Estimates for ideal, clean interfaces

With ML-r2SCAN+rVV10, we obtain for TaSe3(001) [P21/m]/NdBO3(101) [Pnma] (remark: this method failed a lab check: work of separation) a work of separation W_sep of 0.5 J/m^2.
Calculations on Fm-3m RbBr(100) on Fm-3m KCl(100) with ML-r2SCAN+rVV10 yield a work of separation W_sep of 0.2 J/m^2.
Calculations on MoP(10-11) [P-6m2]/ZrSiO4(100) [I41/amd] with ML-r2SCAN+rVV10 (remark: this method failed a lab check: work of separation) yield a work of separation W_sep of 1.1 J/m^2.
With ML-r2SCAN+rVV10, we obtain for TmTl(100) [Pm-3m]/CaAg(111) [Cmcm] a work of separation W_sep of 1.8 J/m^2.
Calculations on I4/mmm Pt2Si(100) on Pnnm FeAs2(010) with ML-r2SCAN+rVV10 (remark: this method failed a lab check: work of separation) yield a work of separation W_sep of 1.8 J/m^2.
Calculations on Cu2CdGeTe4(110) [I-42m]/GaSb(110) [F-43m] with ML-r2SCAN+rVV10 yield a work of separation W_sep of 0.7 J/m^2.
With ML-r2SCAN+rVV10, we obtain for NbRu(101) [P4/mmm]/CaZrO3(010) [Pnma] (remark: this method failed a lab check: work of separation) a work of separation W_sep of 2.2 J/m^2.
With ML-r2SCAN+rVV10, we obtain for VN(100) [Fm-3m]/AgCoO2(0001) [P63/mmc] (remark: this method failed a lab check: work of separation) a work of separation W_sep of 1.4 J/m^2.
Calculations on MoO2(10-1) [P21/c]/Al2O3(100) [C2/m] with ML-r2SCAN+rVV10 (remark: this method failed a lab check: work of separation) yield a work of separation W_sep of 0.9 J/m^2.
With ML-r2SCAN+rVV10, we obtain for Ag2O3(110) [Fdd2]/Sb2Te3(0001) [R-3m] a work of separation W_sep of 1.4 J/m^2.
With ML-r2SCAN+rVV10, we obtain for GaSb(111)B [F-43m]/CdSe(0001)A [P63mc] a work of separation W_sep of 1.4 J/m^2.
With ML-r2SCAN+rVV10, we obtain for TmAu(111) [Pm-3m]/TaO2(100) [P42/mnm] a work of separation W_sep of 1.9 J/m^2.
Calculations on CoSi2(111) [Fm-3m]/RhSi(111) [P213] with ML-r2SCAN+rVV10 yield a work of separation W_sep of 4 J/m^2.
Calculations on Ti5Si3(10-10) [P63/mcm]/Ag(100) [Fm-3m] with ML-r2SCAN+rVV10 yield a work of separation W_sep of 2.8 J/m^2.
With ML-r2SCAN+rVV10, we obtain for P3121 Te(10-10) on P42/mnm NiF2(110) a work of separation W_sep of 0.3 J/m^2.
Calculations on Sr3SiO(100) [Pnma]/LiI(110) [Fm-3m] with ML-r2SCAN+rVV10 yield a work of separation W_sep of 0.6 J/m^2.